Estimates, from a fitted model

Each compound, then its ML-estimated indentation hardness [GPa]
Sc2Ir4Pd0.8Ni1.2B = 8.7
C6Al16Si7 = 7.6
Mn1.95Ti0.05InC (P6_3/mmc, hexagonal) = 3.97
VRhGa (Pnma) = 5.1
TiB2C2 (P4/mbm, tetragonal) = 14.2
TaNbTiW = 4.10
MnAlCuPt (Fm-3m, cubic) = 3.59
TiFeCoGe = 8.9
In5GeS5 = 2.49
Al2Te2Pb2S3 = 1.28
Lu2Mo3 = 4.39
Hf2FeO5 = 8.5
Ru0.04Y0.96FeB4 = 20.3
Ba4Pr3Lu2Ag3S13 = 2.51
Fe0.015V0.029Co0.96Bi0.2S0.996Sb0.8 = 7.9
ScIr3 = 3.48
GaB2P2 (Cmmm, orthorhombic) = 14.1
Al12O = 2.89
YbGa6 = 3.19
TaCoSnMoW = 7.4
S2NiCu = 2.03
YbMn3B = 7.1
CuPdSe = 1.54
Au0.2C0.8 = 9.7
NF = 0.53
Cd3As1.4P0.6 = 1.80
Si2P2O = 7.7
InBW = 9.4
Ru0.89Os0.08Ir0.009Ni0.021As2 (Pnnm, orthorhombic) = 9.5
Mn2.527V0.133Si2Ru5 = 10.3
Ge2MgY2 = 5.5
Zr0.95Fe2O0.05 = 8.8